Estimates, from a fitted model

# ML-estimated polycrystalline bulk modulus [GPa]; ML-estimated thermal conductivity [W/(cm K)]
LiFeS2 = 45.2 0.077
Ti2BO = 217 0.318
Na0.05YP0.95O4 = 141 0.071
TiP7 (space group P4/mmm) = 62 0.092
SiTeO4 = 54 0.0317
Pt3.04Al0.88Ta0.072V0.008 = 250 0.159
Li3Bi2Br9 = 18.2 0.00403
Mg5Y2 = 44.7 0.226
Ti0.8Al0.2 = 107 0.093
PrFe0.77Si0.23O3 = 169 0.0311
FeBrO = 32.6 0.069
InP0.03As0.97 = 59 0.139
Ce2Te3.96Ru0.04O11 = 48.4 0.0151
SmSeF = 91 0.0313
Sr3Yb2Bi3Br3O9 = 52 0.0169
MnF = 72 0.056
MnSn12 = 52 0.152
KRb2ReCl7 = 16.0 0.0070
Mg12Dy = 38.4 0.407
Zn0.51Cd0.49O = 131 0.106
HgSc2Se4 = 69 0.0134
V3In = 136 0.074
Be3Fe4Ge3TeO12 = 118 0.0404
TiInPC (space group No. 194) = 130 0.176
Ho7Te2Br2 = 54 0.0250
Al3Mo5 (space group I4/mcm) = 209 0.184
TmCrB4 = 222 0.123
HfS0.8O0.2 = 158 0.124
PbB2Si2O8 = 86 0.0324
SrIO = 30.1 0.0177
CaSb12Os4 = 109 0.0218
Ti0.9Pb0.1O2 = 195 0.0389